Crystal; Symmetry; Functional; Result
Mo3Cr(110); Fm-3m, no. 225; ML-r²SCAN; adsorption energy of S by r2SCAN -3.1 eV
Rb2CeTe3O12(10-14); R-3m, no. 166; ML-r²SCAN; adsorption energy of CO by r2SCAN -0.9 eV